Neural-network predictions:

| Compound | Space group | Case | Theory | E_f (close antisite pair) [eV] |
|---|---|---|---|---|
| CrRuIr2 | P4/mmm, no. 123 | Ir_Ru + Ru_Ir antisite pair, charge: 0 | ML-DFT-r2SCAN | 0.39 |
| chalcopyrite MgSnP2 | - | Sn_Mg + Mg_Sn antisite pair, charge: 0 | ML-DFT-r2SCAN | 1.05 |
| AlTiSiO5 | Pnma | Al and Ti on each other's sites, charge: 0 | ML-DFT-r2SCAN | 1.26 |
| TeSO4 | C2/c, no. 15 | Te_S + S_Te antisite pair, charge: 0 | ML-DFT-r2SCAN | 1.31 |
| Ag2BeSrSe4 | I-4, no. 82 | Be_Sr + Sr_Be antisite pair, charge: 0 | ML-r2SCAN+rVV10 | 1.71 |
| Ba3Ge2O7 | Fmm2, no. 42 | Ba_Ge + Ge_Ba antisite pair, charge: 0 | ML-DFT-r2SCAN | 5.60 |
| ordered Cd0.5Zn0.5Te | Pmn2_1, no. 31 | Cd_Zn + Zn_Cd antisite pair, charge: 0 | ML-r2SCAN+rVV10 | -0.05 |
| La3Mg2Ga | Cmmm | La and Mg on each other's sites, charge: 0 | ML-DFT-r2SCAN | 0.96 |
| MgMnSi | P4/nmm, no. 129 | Mg_Mn + Mn_Mg antisite pair, charge: 0 | ML-DFT-r2SCAN | 1.20 |
| SnBi2Mo3W9Au3 | Imm2, no. 44 | Au_Bi + Bi_Au antisite pair, charge: 0 | ML-DFT-r2SCAN | 0.98 |
| La27MgIr17 | P1, no. 1 | La_Ir + Ir_La antisite pair, charge: 0 | ML-DFT-r2SCAN | 3.03 |
| CaTi4O8 | P-1, no. 2 | Ca_Ti + Ti_Ca antisite pair, charge: 0 | ML-r2SCAN+U | 1.85 |
| GeNb2O5 | P1, no. 1 | Nb_Ge + Ge_Nb antisite pair, charge: 0 | ML-DFT-r2SCAN | 3.22 |
| AlHfBO5 | C2/m, no. 12 | B_Hf + Hf_B antisite pair, charge: 0 | ML-DFT-r2SCAN | 3.98 |
| AuAlSe2 | I-42d, no. 122 | Al_Au + Au_Al antisite pair, charge: 0 | ML-DFT-r2SCAN | 0.65 |
| Cu5In3 | P6/mmm, no. 191 | In_Cu + Cu_In antisite pair, charge: 0 | ML-DFT-r2SCAN | 0.92 |
| BeFe3Pt6Rh2 | P4/mmm, no. 123 | Pt_Be + Be_Pt antisite pair, charge: 0 | ML-DFT-r2SCAN | 0.52 |
| Ti2Fe2Ru2GaAl | P-4m2 | Ti and Fe on each other's sites, charge: 0 | ML-DFT-r2SCAN | 0.10 |
| InPoTeSe3 | P21/c | In and Te on each other's sites, charge: 0 | ML-r2SCAN+rVV10 | 1.05 |
| Ti6FeSb2 | P-62m, no. 189 | Fe_Sb + Sb_Fe antisite pair, charge: 0 | ML-DFT-r2SCAN | 1.34 |
| CuGaGe2 | I-42d, no. 122 | Cu_Ga + Ga_Cu antisite pair, charge: 0 | ML-DFT-r2SCAN | 0.57 |
| Mg2InAsTe2 | P6_3mc, no. 186 | As_In + In_As antisite pair, charge: 0 | ML-DFT-r2SCAN | 2.74 |
| Ba2Pt4AgIn3 | P-4m2, no. 115 | Ba_Ag + Ag_Ba antisite pair, charge: 0 | ML-DFT-r2SCAN | 1.76 |
| Ba2CuTa3O10 | P4/mmm, no. 123 | Ta_Ba + Ba_Ta antisite pair, charge: 0 | ML-DFT-r2SCAN | 5.63 |
| YSc12Al3 | P4/mmm, no. 123 | Sc_Al + Al_Sc antisite pair, charge: 0 | ML-DFT-r2SCAN | 1.02 |
| Zn3Fe | Pm-3n | Fe and Zn on each other's sites, charge: 0 | ML-DFT-r2SCAN | 0.48 |
| Fe8ZnAl7 | Pm-3m | Al and Fe on each other's sites, charge: 0 | ML-DFT-r2SCAN | 0.25 |
| Au2MoO6 | P42/mnm | Mo and Au on each other's sites, charge: 0 | ML-r2SCAN+U | 1.52 |
| InAlO3 | P6_3/mmc, no. 194 | Al_In + In_Al antisite pair, charge: 0 | ML-DFT-r2SCAN | 1.17 |
| AlVO4 | I4_1/amd, no. 141 | Al/V site exchange, charge: 0 | ML-DFT-r2SCAN | 2.69 |
| AgHgSe2 | R-3m | Hg and Ag on each other's sites, charge: 0 | ML-r2SCAN+rVV10 | 0.26 |
| Ba4Sr3Ni2Sb11 | P1, no. 1 | Ni_Sb + Sb_Ni antisite pair, charge: 0 | ML-DFT-r2SCAN | 1.79 |